# Learned estimates of DFT results (not first-principles results)

SSe2Tl2 (Cmc21), (111) facet, from the bulk band edges by ML-HSE06 → ionization potential (IP) 4.8 eV
F6S2Sb (C2), (110) facet, from the bulk band edges by ML-HSE06 → ionization potential (IP) 9.1 eV
strontium titanium trioxide (Amm2), (100) facet, from the bulk band edges by ML-r2SCAN → ionization potential (IP) 5.3 eV
As2Hg2Sr (P-3m1), (0001) facet, from the bulk band edges by ML-r2SCAN+rVV10 → ionization potential (IP) 4.6 eV
BaCd3F12Pb (P42/nnm), (100) facet, from the bulk band edges by ML-r2SCAN → ionization potential (IP) 9.0 eV
zinc titanium nitride (I-42d), (114) facet, from the bulk band edges by ML-HSE06 → ionization potential (IP) 5.1 eV
As2Ca2Mn (Ibam), (021) facet, from the bulk band edges by ML-HSE06 → ionization potential (IP) 3.5 eV
AgFe(SeO4)2 (C2/m), (10-1) surface, from the bulk band edges by ML-r2SCAN+U → ionization potential (IP) 7.6 eV
aluminum orthoniobate (C2/m), (11-1) facet, from the bulk band edges by ML-r2SCAN+U → ionization potential (IP) 7.3 eV
BiH4CoAsO4·H2O (Pmn21), (120) facet, from the bulk band edges by ML-r2SCAN+U+rVV10 → ionization potential (IP) 5.4 eV
Fe3Na4RhSe8 (R-3m), (01-15) facet, from the bulk band edges by ML-r2SCAN+U → ionization potential (IP) 4.9 eV
B2CsNbO6 (Pmn21), (120) facet, from the bulk band edges by ML-r2SCAN → ionization potential (IP) 7.0 eV
Rb3F8 (Cm), (010) surface, from the bulk band edges by ML-HSE06 → ionization potential (IP) 8.5 eV
N2O3Ti3 (Cm), (010) facet, from the bulk band edges by ML-r2SCAN → ionization potential (IP) 6.2 eV
BaCu2S2 (Fddd), (010) facet, from the bulk band edges by ML-HSE06 → ionization potential (IP) 4.3 eV
AlCu2InSe4 (I-42m), (001) facet, from the bulk band edges by ML-r2SCAN+rVV10 → ionization potential (IP) 4.8 eV